ML-DFT-HSE06 predicts that intermetallic Zr4Zn3In (space group I4/m, No. 87) has a predicted band gap of 0.00 eV.
ML-DFT-HSE06 gives barium calcium magnesium fluoride (BaCa2MgF8) (space group Iba2, No. 45) a predicted band gap of 8.76 eV.
ML-GW (G0W0 from r2SCAN) predicts that GaAlLuBO6 (space group Fmm2, No. 42) has a predicted band gap of 6.83 eV.
ML-HSEsol predicts that cesium protactinium sulfide (CsPaS3) (space group R-3, No. 148) has a predicted band gap of 3.00 eV.